Surrogate-model predictions

zinc-blende CdTe (#216), Cd-vacancy-assisted migration of Cd-site W, q = +2 by ML-estimated HSE06 hybrid DFT → migration barrier 1.85 eV
diamond cubic Si (Fd-3m), Ag on Si's site next to Al on Si's site by ML-predicted HSE06 hybrid DFT → association energy (energy cost of separating the pair) for Ag$_\text{Si}$ (q = 0) + Al$_\text{Si}$ (q = -1) → (Ag$_\text{Si}$-Al$_\text{Si}$) (q = -1) 0.75 eV
alpha-quartz SiO$_{2}$, Sc replacing Si next to a Cr interstitial defect (Sc$_\text{Si}$–Cr$_\text{i}$) by estimated HSE06 hybrid DFT → association energy (energy cost of separating the pair) for Sc$_\text{Si}$ (q = -1) + Cr$_\text{i}$ (q = +2) → (Sc$_\text{Si}$-Cr$_\text{i}$) (q = +1) 3.03 eV
wurtzite GaN (P63mc), Ga on N's site next to interstitial N by ML-HSE06 hybrid DFT → association energy (energy cost of separating the pair) for neutral defects 2.04 eV
zinc-blende GaP, Ta replacing Ga next to a K interstitial defect (Ta$_\text{Ga}$–K$_\text{i}$) by ML-HSE06 hybrid DFT → association energy (energy cost of separating the pair) for Ta$_\text{Ga}$ (q = 0) + K$_\text{i}$ (q = +1) → (Ta$_\text{Ga}$-K$_\text{i}$) (q = +1) 0.28 eV
o-HfO$_{2}$ (#29), Si replacing Hf next to a vanadium interstitial defect by ML-predicted HSE06 hybrid DFT → association energy (energy cost of separating the pair) for Si$_\text{Hf}$ (q = +1) + vanadium$_\text{i}$ (q = +3) → (Si$_\text{Hf}$-vanadium$_\text{i}$) (q = +4) 0.91 eV
2H-AlN, Sr replacing Al next to a N vacancy (Sr$_\text{Al}$–V$_\text{N}$) by ML-HSE06 hybrid DFT (remark: shallow levels aren't counted) → charge-state transition level (1-/0) referenced to the VBM 4.63 eV
zinc-blende ZnS, C replacing Zn next to Ni replacing Zn (C$_\text{Zn}$–Ni$_\text{Zn}$) by ML-HSE06 hybrid DFT (remark: shallow levels aren't counted) → charge-state transition level (1-/0) under the CBM 1.05 eV
BN (F-43m), interstitial K next to interstitial Na by surrogate HSE06 hybrid DFT → association energy (energy cost of separating the pair) for K$_\text{i}$ (q = +1) + Na$_\text{i}$ (q = +1) → (K$_\text{i}$-Na$_\text{i}$) (q = +2) -0.5 eV
hexagonal La$_{2}$O$_{3}$ (#164), Co interstitial defect next to a H interstitial defect (Co$_\text{i}$–H$_\text{i}$) by estimated HSE06 hybrid DFT → association energy (energy cost of separating the pair) for Co$_\text{i}$ (q = -1) + H$_\text{i}$ (q = -1) → (Co$_\text{i}$-H$_\text{i}$) (q = -2) 0.14 eV
molybdenite (MoS$_{2}$) (#194), C replacing S next to Lu replacing Mo (C$_\text{S}$–Lu$_\text{Mo}$) by ML-predicted HSE06 hybrid DFT → association energy (energy cost of separating the pair) for C$_\text{S}$ (q = 0) + Lu$_\text{Mo}$ (q = -1) + h⁺ → (C$_\text{S}$-Lu$_\text{Mo}$) (q = 0) 0.62 eV
alpha-Al2O3 (R-3c), Ca on Al's site next to Mn on Al's site by surrogate HSE06 hybrid DFT (remark: shallow levels aren't counted) → charge-state transition level (1+/2+) under the CBM 7.67 eV
diamond-cubic Ge (#227), substitutional Br dopant next to a substitutional Sb dopant (Br$_\text{Ge}$–Sb$_\text{Ge}$) by surrogate HSE06 hybrid DFT → association energy (energy cost of separating the pair) for neutral defects 0.82 eV
bixbyite In$_{2}$O$_{3}$, Be replacing In next to La replacing In (Be$_\text{In}$–La$_\text{In}$) by ML-predicted HSE06 hybrid DFT (remark: shallow levels aren't counted) → charge-state transition level (1-/0) referenced to the VBM 1.32 eV
β-Ga$_{2}$O$_{3}$, Si replacing O next to a Li interstitial defect (Si$_\text{O}$–Li$_\text{i}$) by ML-predicted HSE06 hybrid DFT → association energy (energy cost of separating the pair) for neutral defects 1.19 eV
zinc-blende Si$_{0.5}$Ge$_{0.5}$, Ga replacing Si next to Zn replacing Ge (Ga$_\text{Si}$–Zn$_\text{Ge}$), alloy with ordered site occupancy by ML-estimated HSE06 hybrid DFT → association energy (energy cost of separating the pair) for Ga$_\text{Si}$ (q = -1) + Zn$_\text{Ge}$ (q = -2) + h⁺ → (Ga$_\text{Si}$-Zn$_\text{Ge}$) (q = -2) -0.45 eV
wurtzite ZnO (P63mc), F on O's site next to interstitial Co by surrogate HSE06 hybrid DFT (remark: shallow levels aren't counted) → charge-state transition level (2+/3+) referenced to the VBM 0.73 eV
3C-SiC (F-43m), Bi on C's site next to Mg on C's site by ML-estimated HSE06 hybrid DFT (remark: shallow levels aren't counted) → charge-state transition level (1-/0) referenced to the VBM 1.57 eV
zinc-blende GaSb (#216), migration of the Ti interstitial, q = +2 by ML-predicted r2SCAN meta-GGA → migration barrier 1.23 eV
zinc-blende GaAs (F-43m), interstitial Cl next to interstitial vanadium (V, which isn't a vacancy) by ML-estimated HSE06 hybrid DFT (remark: shallow levels aren't counted) → charge-state transition level (1+/2+) referenced to the VBM 0.26 eV
tetragonal ZrO$_{2}$ (#137), migration of the B interstitial, q = +1 by ML-estimated r2SCAN meta-GGA → migration barrier 1.36 eV
β-Si$_{3}$N$_{4}$, Zn replacing Si next to a C interstitial defect (Zn$_\text{Si}$–C$_\text{i}$) by estimated HSE06 hybrid DFT → association energy (energy cost of separating the pair) for Zn$_\text{Si}$ (q = -2) + C$_\text{i}$ (q = +1) → (Zn$_\text{Si}$-C$_\text{i}$) (q = -1) 1.97 eV
ordered Hf$_{0.5}$Zr$_{0.5}$O$_{2}$ (#7), Hf vacancy next to an O self-interstitial (V$_\text{Hf}$–O$_\text{i}$), alloy with ordered site occupancy by ML-estimated HSE06 hybrid DFT → association energy (energy cost of separating the pair) for V$_\text{Hf}$ (q = -4) + O$_\text{i}$ (q = -2) → (V$_\text{Hf}$-O$_\text{i}$) (q = -6) -0.12 eV
InGaZnO4 (P2/m), Ag on Ga's site next to Na on Zn's site, an ordered alloy by ML-predicted HSE06 hybrid DFT (remark: shallow levels aren't counted) → charge-state transition level (1-/0) referenced to the VBM 0.82 eV
zinc-blende InP (#216), Ca replacing In next to a Fe interstitial defect (Ca$_\text{In}$–Fe$_\text{i}$) by estimated HSE06 hybrid DFT → association energy (energy cost of separating the pair) for Fermi energy at the valence band edge 0.92 eV
hafnon (HfSiO$_{4}$), Mn replacing Hf next to Sn replacing Hf (Mn$_\text{Hf}$–Sn$_\text{Hf}$) by ML-HSE06 hybrid DFT (remark: shallow levels aren't counted) → charge-state transition level (0/1+) referenced to the VBM 1.18 eV
rutile TiO$_{2}$ (#136), migration of the P interstitial, q = +1 by ML-predicted HSE06 hybrid DFT → migration barrier 1.2 eV
C-type Sc$_{2}$O$_{3}$, Br replacing O next to Mg replacing Sc (Br$_\text{O}$–Mg$_\text{Sc}$) by ML-HSE06 hybrid DFT → association energy (energy cost of separating the pair) for Fermi energy at mid-gap 0.95 eV
orthorhombic Si$_{2}$N$_{2}$O (#36), N-vacancy-assisted migration of N-site C, q = +2 by ML-HSE06 hybrid DFT → migration barrier 4.07 eV
quartz-type GeO$_{2}$, Mg replacing Ge next to Ti replacing Ge (Mg$_\text{Ge}$–Ti$_\text{Ge}$) by ML-predicted HSE06 hybrid DFT (remark: shallow levels aren't counted) → charge-state transition level (1-/0) referenced to the VBM 2.65 eV
rhombohedral perovskite AlLaO$_{3}$, Ge replacing La next to Hf replacing Al (Ge$_\text{La}$–Hf$_\text{Al}$) by estimated HSE06 hybrid DFT (remark: shallow levels aren't counted) → charge-state transition level (0/2+) referenced to the VBM 3.38 eV
MgO (Fm-3m), Al on Mg's site next to interstitial Mn by ML-estimated HSE06 hybrid DFT → association energy (energy cost of separating the pair) for Al$_\text{Mg}$ (q = +1) + Mn$_\text{i}$ (q = -1) → (Al$_\text{Mg}$-Mn$_\text{i}$) (q = 0) 0.88 eV